Estimates, from a fitted model

Columns: ML-estimated room-temperature thermal conductivity [W/m·K]; ML-estimated highest phonon frequency [cm-1]; ML-estimated bulk modulus [GPa]; ML-estimated melting temperature T_m [K]; ML-estimated Debye temperature [K]
SnCoC, 24, 640, 174, 1278, 420
SmBiNa<sub>2</sub>F<sub>8</sub>, 1.1, 440, 62, 1073, 320
PtZn<sub>6</sub>O<sub>8</sub>, 3.9, 610, 174, 1630, 400
Pb0.96Sn0.04Te, 1.8, 35, 41.2, 1172, 170
Cl2O5, 2.2, 1200, 10.7, 240, 210
PbCaO<sub>3</sub>, 2.8, 590, 130, 1709, 380
Rb2AgVO4 (Cmc21), 0.8, 890, 35.5, 1033, 210
CuAs2O6, 9, 830, 122, 1231, 500